Estimates, from a fitted model

ML-estimated E_g [eV]:
Rb4Si(ZrSe3)4 = 1.5
MgCrFe0.96Al0.04O4 = 2.0
BiAgO2 = 2.1
Lu0.6Tb0.4PO4 (I41/amd) = 8.2
Sr0.95Ba0.05Ag2SnSe4 = 1.3
Cs2ZrBr5.1Cl0.9 = 3.6
Li2Cd3S4 = 2.8
As6Ba3S4 = 1.6
Nb3Se11.8S0.2I = 1.1
K2Se2.8S0.2 = 1.6
CdSe0.01O0.99 = 2.4
K4Sn3Se15 = 1.9
Sr0.05V0.95BiSe2O8 = 2.3
Ba0.8Sr0.2Ce2CoO5 = 2.2
TlYbAs2S6 = 1.6
Ta11Ni5O30 = 3.5
BiAl2LaK2O7 = 3.8
Ca0.2Gd2Cu0.8O4 = 2.1
PrAs2BiO8 = 3.6
CuKAsO4 (P21/c) = 2.5
O6S2Sn = 4.7
Sc0.95AlCr0.05Te3 = 0.9
AgYSrSe3 (Cmcm) = 2.2
Cs0.168Cu0.252Bi2Se3 = 0.55
Ta2SrNa2O7 = 3.8
SiCO3 = 7.0
Zn2MnP2 = 1.4
ScSm3S6 = 1.7
Be0.24Zn0.76Se = 3.2
Na0.05GaAg0.95Te2 (I-42d) = 1.3
Ca0.7Sr0.3O = 6.3
Li0.95Zn0.05Ge1.99Ga0.01N3 = 3.8